Neither calculated nor measured, every value below is a machine-learned model's estimate of what the named method would find. Some random noise has been added.

For the complex binding energy (neutral defects, > 0 is attractive) for the O_{Si}-Naᵢ associate in diamond cubic Si (Fd-3m), the estimated HSE06 hybrid DFT value is about 1.62 eV.
Turning to the N4V cluster in germanium after capturing the Cu interstitial, the estimated HSE06 hybrid DFT trapping energy (energy released when the neutral cluster binds one more neutral interstitial) amounts to 1.5 eV.
Applied to a pair made of a substitutional lithium impurity at the silicon site and a substitutional zirconium impurity at the germanium site in zinc blende GeSi (an ordered alloy), estimated HSE06 hybrid DFT gives the binding energy (positive = bound) for neutral pair from neutral constituents as 2.6 eV.
For Br on Si's site next to interstitial Zn in zinc-blende SiGe (F-43m, an ordered alloy), the pair binding energy (neutral defects, > 0 is attractive) at the estimated HSE06 hybrid DFT level of theory is about 2.8 eV.
The estimated HSE06 hybrid DFT functional places the binding energy (positive if they attract) (between neutral defects) for a substitutional Ta impurity adjacent to a substitutional Se impurity in diamond cubic Si (Fd-3m, No. 227) at about 1.72 eV.
The estimated HSE06 hybrid DFT result for the binding energy (positive if they attract) (between neutral defects) of the Ge vacancy paired with a Ta atom occupying a Ge lattice site in zinc-blende Si0.5Ge0.5 (F-43m, ordered arrangement of the alloy atoms) is 2.9 eV.
The value we adopt for the estimated HSE06 hybrid DFT binding energy (positive = bound) for neutral defects of the complex formed by hafnium in an interstitial position and bromine at a substitutional site in germanium is about 2.3 eV.
The estimated HSE06 hybrid DFT data give the binding energy (positive if they attract) (between neutral defects) for Fe on Si's site next to Na on Si's site in zinc-blende SiGe (F-43m, an ordered alloy) as 0.7 eV.
Applied to a defect pair of a Fe substitutional and vanadium at an interstitial site in diamond cubic silicon (Fd-3m), estimated HSE06 hybrid DFT gives the pair binding energy (positive means attraction) for neutral pair from neutral constituents as 2.38 eV.
